Estimated by a model fitted to DFT

| Compound | Method | Remark | Work of separation [J/m²] |
|---|---|---|---|
| HfTe5(010)/AuSn4(001) interface | ML-r2SCAN+rVV10 | - | 0.34 |
| PtTe2(0001)/AlB2-type YSi2(10-10) interface | ML-r2SCAN+rVV10 | - | 0.54 |
| δ-NbN(100)/TmIn3(110) interface | ML-r2SCAN+rVV10 | - | 1.63 |
| Sb(0001)/CrSb(0001) interface | ML-r2SCAN+rVV10 | - | 1.8 |
| TiC(100)/PrOBr(001) interface | ML-r2SCAN+rVV10 | this method failed a lab check: work of separation | 0.3 |
| Sc5Ge3(10-11)/SnSe(100) [Pnma] interface | ML-r2SCAN+rVV10 | this method failed a lab check: work of separation | 1.42 |
| Fm-3m Ir(111) on Pm-3m ScPt3(111) | ML-r2SCAN+rVV10 | - | 4.28 |
| Pm-3m YbHg(111) on Fddd Ag2SO4(001) | ML-r2SCAN+rVV10 | this method failed a lab check: work of separation | 1.85 |
| ScAlN2(010) [wurtzite (10-10)]/RbPrSe2(0001) interface | ML-r2SCAN+rVV10 | - | 0.48 |
| ZrGe2(021)/ZrRu(100) interface | ML-r2SCAN+rVV10 | - | 3.92 |
| TiSe(10-10)/trigonal La2O3(0001) interface | ML-r2SCAN+rVV10 | this method failed a lab check: work of separation | 1.08 |
| Pm-3m NdB6(111) on Im-3m W(110) | ML-r2SCAN+rVV10 | - | 3.46 |